Machine-learning estimates, not calculations

ML-estimated HSE06 predicts that the B_Hf-F_O pair in monoclinic HfO2 (space group P21/c) has a reaction energy gain for B_Hf(+1) + F_O(+1) → B_Hf–F_O(+2) of 0.41 eV.

surrogate HSE06 predicts that Zn on the Si sublattice directly beside In substituting for Si in c-Si has a fixed-charge binding energy for In_Si(-1) + Zn_Si(0) → In_Si–Zn_Si(-1) of 1.09 eV.

ML-HSE06 gives the C_Si-Te_C complex in 3C-SiC a fixed-charge binding energy for C_Si(0) + Te_C(+2) → C_Si–Te_C(+2) of 1.23 eV.

ML-HSE06 predicts that a nearest-neighbor pair of P replacing a Si atom and C on the Si site in hafnon, HfSiO4 has an energy lowering upon pairing, C_Si(0) + P_Si(+1) → C_Si–P_Si(+1) of 0.1 eV.

ML-predicted HSE06 gives a tungsten atom occupying a gallium site next to zirconium substituting for gallium in wurtzite GaN (space group P63mc) an energy lowering upon pairing, W_Ga(+2) + Zr_Ga(+1) → W_Ga–Zr_Ga(+3) of -0.75 eV.

estimated HSE06 gives substitutional Ba on the Al site adjacent to substitutional Ge on the Al site in alpha-Al2O3 a binding energy for all-neutral constituents of 5.22 eV.

estimated HSE06 gives the nearest-neighbour pair of interstitial Mn and the Ti-on-Ga substitution in β-Ga2O3 a defect-pair binding energy for Ti_Ga(+1) + Mn_i(+3) → Ti_Ga–Mn_i(+4) of -1.09 eV.

ML-HSE06 predicts that a vacant O site paired with a Zn interstitial in wurtzite ZnO has a binding energy (Fermi level at mid-gap) of 0.13 eV.